Q: What does ML-DFT (r2SCAN) give for Sr8CrNb15O48 (P1)?
A: The bulk modulus B is 108 GPa.